Surrogate-model predictions

{"formula": "I-42d copper gallium sulfide (110)/C2/m CuNbO3(110) stack", "xc": "ML-estimated r²SCAN+rVV10", "separation work [J m-2]": 0.7}
{"formula": "Fm-3m Ag(100) on Cmcm Zr3AlN(001)", "xc": "ML-estimated r²SCAN+rVV10", "separation work [J m-2]": 2.6}
{"formula": "Bi(0001) on TiAl-ended Ti3AlN(111) (antiperovskite structure)", "xc": "ML-estimated r²SCAN+rVV10", "remark": "this method has passed no lab check, and failed one on pairs that react", "ideal work of separation (W_sep) [J m-2]": 1.4}
{"formula": "Pm-3m NdB6(111) on P63/mmc Re(0001)", "xc": "ML-estimated r²SCAN+rVV10", "separation work [J m-2]": 3.3}
{"formula": "Pm-3n V3Ge(110) on R-3c AlF3(10-14)", "xc": "ML-estimated r²SCAN+rVV10", "remark": "this method failed a lab check: work of separation", "separation work [J m-2]": 1.1}
{"formula": "Pm-3m CoGa(110) on F-43m AlSb(110)", "xc": "ML-estimated r²SCAN+rVV10", "remark": "this method failed a lab check: work of separation", "separation work [J m-2]": 1.5}
{"formula": "R-3m Bi4Se3(0001)/Pm-3m ruthenium aluminide (111) stack", "xc": "ML-estimated r²SCAN+rVV10", "separation work [J m-2]": 2.6}
{"formula": "Fm-3m niobium carbide (100)/P42/nmc hafnium oxide (001) stack", "xc": "ML-estimated r²SCAN+rVV10", "remark": "this method failed a lab check: work of separation", "separation work [J m-2]": 1.6}
{"formula": "Cmcm tantalum monoboride (010)/Pnma YCuS2(100) stack", "xc": "ML-estimated r²SCAN+rVV10", "remark": "this method failed a lab check: work of separation", "separation work [J m-2]": 1.9}
{"formula": "P6422 tantalum disilicide (10-10)/Fm-3m lanthanum dihydride (110) stack", "xc": "ML-estimated r²SCAN+rVV10", "separation work [J m-2]": 2}
{"formula": "P-31m ditantalum nitride (10-10)/R-3m sodium bifluoride (11-20) stack", "xc": "ML-estimated r²SCAN+rVV10", "remark": "this method failed a lab check: work of separation", "separation work [J m-2]": 1.1}
{"formula": "P63/mmc Pt2Si3(0001) on Fd-3m TiW(111) [bcc (111)]", "xc": "ML-estimated r²SCAN+rVV10", "separation work [J m-2]": 4.9}
{"formula": "P3121 germanium dioxide (10-11)/P42/mnm magnesium fluoride (100) stack", "xc": "ML-estimated r²SCAN+rVV10", "separation work [J m-2]": 1.2}
{"formula": "Fm-3m cobalt(110)/Fm-3m mercury polonide (100) stack", "xc": "ML-estimated r²SCAN+rVV10", "separation work [J m-2]": 2.6}
{"formula": "CuPd(110) on TaC(001) (rock salt structure)", "xc": "ML-estimated r²SCAN+rVV10", "remark": "this method has passed no lab check, and failed one on pairs that react", "ideal work of separation (W_sep) [J m-2]": 2.8}
{"formula": "P6/mmm YGa2(0001) on Cmc21 Si2N2O(100)", "xc": "ML-estimated r²SCAN+rVV10", "remark": "this method failed a lab check: work of separation", "separation work [J m-2]": 3.9}
{"formula": "C2/m AlWO4(20-1)/I-42d copper aluminum diselenide (101) stack", "xc": "ML-estimated r²SCAN+rVV10", "separation work [J m-2]": 1.1}
{"formula": "MoN-terminated δ-MoN-type molybdenum mononitride (11−20) with a zinc(0001) overlayer", "xc": "ML-estimated r²SCAN+rVV10", "remark": "this method has passed no lab check, and failed one on pairs that react", "ideal work of separation (W_sep) [J m-2]": 2.1}
{"formula": "V-terminated A15-type trivanadium silicide (111) with an iridium(001) overlayer", "xc": "ML-estimated r²SCAN+rVV10", "remark": "this method has passed no lab check, and failed one on pairs that react", "ideal work of separation (W_sep) [J m-2]": 6.1}
{"formula": "Pm-3m ScPd3(110)/P6/mmm zirconium diboride (0001) stack", "xc": "ML-estimated r²SCAN+rVV10", "separation work [J m-2]": 4.7}
{"formula": "Pm-3m NiAl(110) on Pm-3n Mo3Ga(110)", "xc": "ML-estimated r²SCAN+rVV10", "separation work [J m-2]": 4.3}
{"formula": "Im-3m potassium(100)/Pnma molybdenum trioxide (100) stack", "xc": "ML-estimated r²SCAN+rVV10", "remark": "this method failed a lab check: work of separation", "separation work [J m-2]": 2.6}
{"formula": "R-3m Ba2NF(10-14) on P-4m2 InGaP2(100) [zincblende (110)]", "xc": "ML-estimated r²SCAN+rVV10", "separation work [J m-2]": 1}
{"formula": "zirconia(101) (tetragonal zirconia type) with an iron(110) overlayer", "xc": "ML-estimated r²SCAN+rVV10", "remark": "this method failed a lab check: a work of adhesion's change between two substrates", "ideal work of separation (W_sep) [J m-2]": 1.8}